Surrogate-model predictions

- orthorhombic CsCuO(010) covered by trigonal CaMg2N2(0001): ML-predicted r²SCAN+rVV10 work of separation 0.54 J/m²
- orthorhombic Sb2S3(100) covered by cubic AlAs(110): ML-predicted r²SCAN+rVV10 work of separation 0.45 J/m²
- orthorhombic Ba3GeO(010) covered by tetragonal Cr5B3(001): ML-predicted r²SCAN+rVV10 (remark: this method failed a lab check: work of separation) work of separation 1.58 J/m²
- tetragonal Hf3Si2(100) covered by tetragonal Sn(101): ML-predicted r²SCAN+rVV10 work of separation 2.62 J/m²
- hexagonal HfB2(10-11) covered by hexagonal Hf3Al3C5(0001): ML-predicted r²SCAN+rVV10 work of separation 3.07 J/m²
- orthorhombic BiNbO4(010) covered by tetragonal In(101): ML-predicted r²SCAN+rVV10 (remark: this method failed a lab check: work of separation) work of separation 0.9 J/m²
- trigonal ZrSe2(0001) covered by hexagonal TaB2(0001): ML-predicted r²SCAN+rVV10 (remark: this method failed a lab check: work of separation) work of separation 1.7 J/m²
- cubic CsPbBr3(110) covered by cubic Nb3Au(110): ML-predicted r²SCAN+rVV10 (remark: this method failed a lab check: work of separation) work of separation 1.64 J/m²
- cubic InSb(111)A covered by tetragonal TaRu(101): ML-predicted r²SCAN+rVV10 (remark: this method failed a lab check: work of separation) work of separation 2.25 J/m²
- orthorhombic Cu3Al(100) covered by cubic HfMo2(111): ML-predicted r²SCAN+rVV10 work of separation 4.09 J/m²
- rhombohedral AlF3(0001) covered by orthorhombic ScAlN2(010) [wurtzite (10-10)]: ML-predicted r²SCAN+rVV10 work of separation 1.91 J/m²
- P63/mmc Lu(0001) on Pm-3n V3Ge(111): ML-predicted r²SCAN+rVV10 work of separation 3.68 J/m²